Surrogate-model predictions

Formula	Theory	Ideal work of separation [J/m²]
cubic Rh(100) on a cubic LaPb$_{3}$(100) substrate	ML-r²SCAN+rVV10	3.39
hexagonal PtSn(10$\bar{1}$1) on a hexagonal Pt$_{2}$Ge(10$\bar{1}$0) substrate	ML-r²SCAN+rVV10	2.74